These calculated values have been blurred a little, so none is exact

At the approximate HSE06 level, a nearest-neighbor pair of the oxygen vacancy and substitutional carbon on the oxygen sublattice in polar orthorhombic HfO2 shows a pair binding energy at total charge -4 of -0.09 eV.